Machine-learning estimates, not calculations

Crystal & Method & Remark & Work per unit area to separate the interface into two free surfaces [J m-2] \\
\hline
AuSn(10-11) [P6$_3$/mmc] with a TaTe$_4$(100) [P4/mcc] overlayer & surrogate r²SCAN+rVV10 & - & 0.76 \\
Pm-3n Nb3Ge(100) on Fm-3m SrCl2(110) & surrogate r²SCAN+rVV10 & this method failed a lab check: work of separation & 0.76 \\